Q: What does ML-DFT (r2SCAN) give for hexagonal RhNb₃Se₆ (#182)?
A: The formation enthalpy is -0.93 eV atom⁻¹.

Task: estimate the ML model of a dielectric-dependent hybrid + SOC result for β-Al1.25In0.5Ga0.25O3/β-Al0.75Ga1.25O3 on β-Al0.25Ga1.75O3(010) (remark: this method failed a lab check).
Answer: CBO (second layer − the first layer) 0.42 eV

Task: estimate the ML-hybrid DFT (HSE06) result for a-Sb–Se (12 at.% Sb and 88 at.% Se) (remark: a learned potential made the glass).
Answer: predicted band gap (tail states excluded) 1.79 eV

Task: estimate the ML-hybrid DFT (HSE06) result for the triclinic La₂BaWO₆ (11̄1) surface (#2) (from the bulk band edges).
Answer: ionization energy 3.32 eV

Task: estimate the ML-r2SCAN+rVV10 with HSE06 band edges result for cubic Cu₃VS₄(100) with a body-centered tetragonal In(101) overlayer (remark: this method failed a lab check).
Answer: Φ_Bn 0.63 eV

Q: What does ML-r2SCAN+rVV10 with HSE06 band edges give for Fm-3m ScAs(100) on Fm-3m Li2O(111), fit 2 (remark: this method failed a lab check)?
A: The Φ_Bn is 4.28 eV.

Q: What does ML-DFT (r2SCAN) give for a dilute Si dopant in hexagonal Sn (#194)?
A: The E_sol relative to the pure solute element is 0.92 eV.

Q: What does ML-r2SCAN+rVV10 with HSE06 band edges give for the tetragonal BaTiO₃(100)/cubic InSb(110) interface?
A: The VBO (film − the substrate) is -2.81 eV.

Task: estimate the ML-DFT (r2SCAN) result for hexagonal Tm₃Ni₁₃Si₂ (#191) (remark: 4f levels left out).
Answer: predicted energy band gap 0.00 eV

Q: What does ML-DFT (r2SCAN) give for orthorhombic Sc₂TaCr₅Mo₄B₈C₄ (#65)?
A: The formation enthalpy is -0.48 eV atom⁻¹.

Q: What does ML-DFT (r2SCAN) give for a neutral P vacancy in Na3Nb2In7P6O20 (P-6) (P-rich)?
A: The formation energy is 2.27 eV.

Task: estimate the ML-DFT (r2SCAN) result for a-W–Al–Si (48 at.% W, 11 at.% Al and 41 at.% Si) (remark: a learned potential made the glass; the modulus is about 15% above a fully relaxed glass's).
Answer: modulus of elasticity 208 GPa

Q: What does ML-DFT (r2SCAN) give for monoclinic Ba₂FeSn₂ (#12)?
A: The B_0 is 33.4 GPa.

Q: What does ML-DFT (r2SCAN) give for orthorhombic Zr₁₆TlPbC₈Te₆ (#38)?
A: The shear modulus μ is 81 GPa.

Task: estimate the ML-hybrid DFT (HSE06) result for the tetragonal Zn₃GeO₅ (001) surface (#129) (from the bulk band edges).
Answer: ionization energy 7.21 eV

Task: estimate the ML-DFT (r2SCAN) result for a-Ge–Si–Te (10 at.% Ge, 32 at.% Si and 58 at.% Te) (remark: a learned potential made the glass).
Answer: static dielectric constant ε_0 12.2